At the ML-r²SCAN level, intermetallic LiZr₆Zn₇ [R3̄] shows an interband contribution to ε2 at 5 eV of 7.08.

At the ML-r2SCAN + SOC level, SrCdB2O5 [C2/m] shows an Eg (r2SCAN+SOC) of 3.85 eV.

At the ML-r2SCAN+rVV10 level, PaIn₃Se₄ (protactinium indium selenide) [R3̄m] shows an estimated direct-gap volume deformation potential aV of 2.86 eV.

According to ML-r²SCAN, intermetallic Y₂Ta₂Sn [Immm] has a bulk resistivity × electron mean free path of 18.6 ×10⁻¹⁶ Ω m².